Estimated by a model fitted to DFT

compound & theory & interfacial work of separation [J m⁻²] \\
\hline
fcc Au (111)/cubic VH$_2$ (110) junction & ML-predicted r2SCAN+rVV10 & 2.2 \\
hexagonal MoSe$_2$ (0001)/hexagonal Na$_3$P (10$\bar{1}$0) junction & ML-predicted r2SCAN+rVV10 & 0.4 \\